Machine-learning estimates, not calculations

CdTe (F-43m), C atom at an interstitial site with charge +2, zinc-blende | estimated r2SCAN | rate-limiting migration barrier: 0.79 eV
zinc-blende ZnS, W_Zn + V_Zn complex with charge 0 | ML-HSE06 | diffusion barrier: 2 eV
In2O3, P on the In site paired with a In vacancy in the -1 charge state, bixbyite | estimated r2SCAN | migration barrier: 2.62 eV
Ga2O3 (C2/m), La_Ga bound to a nearest-neighbour Ga vacancy carrying total charge -3, β-phase | ML-HSE06 | migration enthalpy: 2.35 eV
θ-Al2O3, Cu interstitial with charge 0 | surrogate r2SCAN | migration enthalpy: 0.13 eV
rutile TiO2, Fe interstitial, q = +2 | ML-predicted r2SCAN | hopping barrier for long-range diffusion: 1.26 eV
ZnTe, diffusing Fe interstitials [0], zinc-blende | ML-estimated r2SCAN | hopping barrier for long-range diffusion: 0.51 eV
Ge (Fd-3m), Te in interstitial configuration, q = +2, diamond-cubic | surrogate r2SCAN | energy barrier for diffusion (excluding formation): 1.33 eV